{"formula": "triclinic B₂Te₃", "sg": "#2", "case": "Sb_Te center, in the growth that favours it most", "xc": "ML-r²SCAN+rVV10 with HSE06 band edges", "remark": "further charges may be stable", "defect formation enthalpy with the Fermi energy at midgap [eV]": 1.3}
{"formula": "trigonal Cs₂Ce₂TeS₃", "sg": "#156", "case": "P_S center, in the growth that favours it most", "xc": "ML-r²SCAN+rVV10 with HSE06 band edges", "remark": "further charges may be stable", "defect formation enthalpy with the Fermi energy at midgap [eV]": 0.7}
{"formula": "Sr3Si2As4", "sg": "C2/c", "case": "S on As's site, in the growth that favours it most", "xc": "ML-r²SCAN+rVV10 with HSE06 band edges", "remark": "further charges may be stable", "defect formation enthalpy with the Fermi energy at midgap [eV]": 0.7}
{"formula": "orthorhombic RbNaNiP₂", "sg": "#63", "case": "O_P center", "xc": "an ML model of the study of a defect (r²SCAN, against HSE06's band edges)", "remark": "further charges may be stable", "ΔEf of the defect at midgap under optimal growth conditions for its formation [eV]": 2.1}
{"formula": "half-Heusler NbFeSb", "case": "Zr_Nb center", "xc": "an ML model of the study of a defect (r²SCAN+rVV10, against HSE06's band edges)", "remark": "further charges may be stable", "ΔEf of the defect at midgap under optimal growth conditions for its formation [eV]": 0.2}
{"formula": "rhombohedral ZrZnBi₂RuO₉", "sg": "#146", "case": "Oᵢ center, in the growth that favours it most", "xc": "ML-r²SCAN with HSE06 band edges", "remark": "further charges may be stable", "defect formation enthalpy with the Fermi energy at midgap [eV]": 1.8}
{"formula": "AlTlS3", "sg": "P21/c", "case": "Si on Al's site, in the growth that favours it most", "xc": "ML-r²SCAN with HSE06 band edges", "remark": "further charges may be stable", "defect formation enthalpy with the Fermi energy at midgap [eV]": 0.3}
{"formula": "rhombohedral ScInSe₂", "sg": "#166", "case": "N_Se center", "xc": "an ML model of the study of a defect (r²SCAN+rVV10, against HSE06's band edges)", "remark": "further charges may be stable", "ΔEf of the defect at midgap under optimal growth conditions for its formation [eV]": 0.7}
{"formula": "monoclinic BiSb₇Te₁₂", "sg": "#12", "case": "Mgᵢ center", "xc": "an ML model of the study of a defect (r²SCAN+rVV10, against HSE06's band edges)", "remark": "further charges may be stable", "ΔEf of the defect at midgap under optimal growth conditions for its formation [eV]": 1.4}
{"formula": "tetragonal MgCdZn₂S₄", "sg": "#115", "case": "N_S center", "xc": "an ML model of the study of a defect (r²SCAN, against HSE06's band edges, with one trapped carrier's self-interaction removed)", "remark": "further charges may be stable", "ΔEf of the defect at midgap under optimal growth conditions for its formation [eV]": 2.3}
{"formula": "trigonal K₂Pb₂Si₂O₇", "sg": "#147", "case": "Ba_K center", "xc": "an ML model of the study of a defect (r²SCAN, against HSE06's band edges, with one trapped carrier's self-interaction removed)", "remark": "further charges may be stable", "ΔEf of the defect at midgap under optimal growth conditions for its formation [eV]": 0.0}
{"formula": "Cd2SnSiAs4", "sg": "I-4", "case": "Mg on Si's site", "xc": "an ML model of the study of a defect (r²SCAN+rVV10, against HSE06's band edges)", "remark": "further charges may be stable", "ΔEf of the defect at midgap under optimal growth conditions for its formation [eV]": 1.3}
{"formula": "orthorhombic Sr₂La₂O₅", "sg": "#46", "case": "Li_Sr center, in the growth that favours it most", "xc": "ML-r²SCAN with HSE06 band edges", "remark": "further charges may be stable", "defect formation enthalpy with the Fermi energy at midgap [eV]": 0.4}
{"formula": "Zn4V2O9", "sg": "P21", "case": "Si on V's site", "xc": "an ML model of the study of a defect (r²SCAN, against HSE06's band edges)", "remark": "further charges may be stable", "ΔEf of the defect at midgap under optimal growth conditions for its formation [eV]": 0.6}
{"formula": "CdSe", "sg": "P63mc", "case": "Pd on Cd's site", "xc": "an ML model of the study of a defect (r²SCAN, against HSE06's band edges, with one trapped carrier's self-interaction removed)", "remark": "further charges may be stable", "ΔEf of the defect at midgap under optimal growth conditions for its formation [eV]": 1.3}
{"formula": "alpha-ZnAl₂S₄", "case": "Fe_Zn center, in the growth that favours it most", "xc": "ML-r²SCAN with HSE06 band edges", "remark": "further charges may be stable", "defect formation enthalpy with the Fermi energy at midgap [eV]": 0.0}